Estimates from a network trained on simulations for real and hypothetical materials:

Compound & Symmetry & Functional & Estimated band gap [eV] \\
\hline
Pa$_{2}$N$_{3}$F & C2/m & ML-HSE & 2.9 \\
ordered Sr$_{2.5}$Ca$_{0.5}$AlO$_{4}$F & Fmm2 & ML-HSE & 6.0 \\
ordered Hg$_{0.5}$Zn$_{0.5}$In$_{2}$Se$_{4}$ & F$\bar{4}$3m & ML-GW (G0W0 from r2SCAN) & 0.9 \\
KZrAsSe & R3m & ML-HSE & 0.9 \\
Ag$_{2}$PbSeS$_{2}$ & Imm2 & ML-HSE & 0.0 \\
Mg4CdS5 & Cm & ML-HSE06+D3 & 3.8 \\
VCaRuO4 & Pnma & ML-HSE & 1.0 \\
Ba$_{4}$Ti$_{3}$Zn$_{2}$Ge$_{6}$O$_{24}$ & P2$_{1}$/c & ML-HSE & 5.0 \\
chromium(VI) oxide (CrO$_{3}$) & P2$_{1}$/c & ML-HSE & 3.4 \\
Ti$_{8}$V$_{15}$O$_{52}$(PO$_{4}$) & R3 & ML-HSE & 3.5 \\
NaAg2B5O9 & Cm & ML-HSE & 4.1 \\
Hf15Zn4Sn15Rh6 & P2 & ML-HSE & 0.0 \\